Output of a DFT surrogate for known or invented materials (not calculations).

Calculations on O vacancy hopping in Sr23CoNb4O32 in P-1, no. 2 (ion charge: -2, path: the easiest) with ML-r2SCAN on a learned potential's paths yield a migration barrier of 1.68 eV.
Calculations on Mg vacancy hopping in Mg2ScNbN4 in P2/m, no. 10 (ion charge: 3, path: the easiest) with ML-r2SCAN on a learned potential's paths yield a migration barrier of 1.93 eV.
Calculations on Si hopping between interstitial positions in ScTi2Si4 in I4/mmm, no. 139 (path: the easiest) with ML-r2SCAN on a learned potential's paths yield a migration barrier of 0.63 eV.
Calculations on Ra migration by the vacancy mechanism in Ra2Sr2Bi2O in I4/mmm (charge: 2, path: the easiest) with ML-HSE06 on a learned potential's paths yield a migration barrier of 1.01 eV.
With ML-r2SCAN on a learned potential's paths, we obtain for O vacancy hopping in Sc2O3 in P61, no. 169 (ion charge: -2, path: the easiest) a migration barrier of 0.71 eV.
With ML-HSE06 on a learned potential's paths, we obtain for Sr vacancy hopping in SrTi2O5 in Cmcm, no. 63 (ion charge: 2, path: the easiest) a migration barrier of 1.54 eV.
With ML-r2SCAN+rVV10 on a learned potential's paths, we obtain for Ba migration by the interstitial mechanism in BaS3 in Cmcm (path: the easiest) a migration barrier of 0.56 eV.
Calculations on Cr vacancy hopping in TaCr3CoRu2O11 in Cc, no. 9 (ion charge: 2, path: the easiest) with ML-HSE06 on a learned potential's paths yield a migration barrier of 2.45 eV.
With ML-r2SCAN+rVV10 on a learned potential's paths, we obtain for Ga vacancy hopping in SrLi11ZrGa2As7 in P2/m, no. 10 (ion charge: 3, path: the easiest) a migration barrier of 1.25 eV.
With ML-HSE06 on a learned potential's paths, we obtain for O vacancy hopping in BaPb3Ti4O12 in P4/mmm, no. 123 (ion charge: -2, path: the easiest) a migration barrier of 0.59 eV.
With ML-r2SCAN on a learned potential's paths, we obtain for Cd vacancy hopping in Cd6PdO8 in Fm-3m, no. 225 (ion charge: 2, path: the easiest) a migration barrier of 0.82 eV.
Calculations on N hopping between interstitial positions in In3N in P6322, no. 182 (path: the easiest) with ML-r2SCAN on a learned potential's paths yield a migration barrier of 0.96 eV.